Within ML-r2SCAN+U, Cu2NiSiO5 (space group C2/c, no. 15) is found to have a ΔHf of -1.63 eV per atom. The (0001) surface of Re (rhenium) (space group P6_3/mmc, no. 194) was studied in ML-r²SCAN, where its WF equals 4.94 eV. Within ML-r2SCAN+rVV10, amorphous Ag23Te64Se13 (remark: a learned potential made the glass) is found to have a formation energy of 0.06 eV per atom. Within ML-r2SCAN and r2SCAN+rVV10, Ba2GeSe4 (space group P2_1/m, no. 11) is found to have an ε(0) of 13.0. Within ML-r²SCAN, Al3Tl on amorphous HfO2 with 2 O/nm² between them (remark: a learned potential made the glass; this method failed a lab check) is found to have an EWF of 3.54 eV. Within ML-r2SCAN+rVV10 with HSE06 band edges, R-3m Ba3V2O8(01-12) on P63/mmc CuScO2(10-10) is found to have a barrier height for holes going from the film to the substrate of -2.43 eV. amorphous 43Al2O3·43.8SiO2·13.3Lu2O3 was studied in ML-r2SCAN+rVV10 (remark: a learned potential made the glass), where its formation energy equals -3.23 eV per atom. The (110) surface of Mg3BaP8O16 (space group P-4m2) was studied in ML-r²SCAN, where its ionization potential (IP) equals 5.54 eV. The (0 1 0) surface of TeO2 (tellurium(IV) oxide) (space group Pmc2_1, no. 26) (from the bulk band edges) was studied in ML-HSE06, where its ionization potential (IP) equals 7.93 eV. BaBiO3(010) with a CoO(100) overlayer was studied in ML-r2SCAN+rVV10 (remark: this method failed a lab check), where its interfacial work of separation equals 1.29 J m⁻². Within ML-r²SCAN, bismuth dissolved at low concentration in fcc vanadium metal is found to have a heat of solution with respect to the pure elemental solute of 0.59 eV. Within ML-r2SCAN+rVV10 on a learned potential's paths, Mg diffusion via vacancies in MgS (magnesium monosulfide) (space group P3_221, no. 154) (ion charge: 2, path: the easiest) is found to have a diffusion barrier of 0.56 eV. Within ML-HSE06+SOC, the Ge–Zn0.125Mg0.875S heterointerface on a (001) Ge substrate (remark: this method failed a lab check) is found to have a barrier height for holes going from the first layer to the second layer of 2.47 eV. a-Si20As10Te17Se53 was studied in ML-r2SCAN+rVV10 (remark: a learned potential made the glass), where its volumetric mass density equals 3.97 g/cc. Within ML-r2SCAN+rVV10, Rb2Te(111) with a Cu2ZnGeS4(001) overlayer, coincidence cell 2 (remark: this method failed a lab check) is found to have an interfacial work of separation of 0.52 J m⁻². a stack with a mixed oxide of germanium (50%) and strontium (50%) between amorphous SiO2 and amorphous HfO2 was studied in ML-r²SCAN (remark: a learned potential made the glass; this method failed a lab check; the HfO2 is largely crystalline), where its threshold voltage shift ΔVth equals -0.633 V.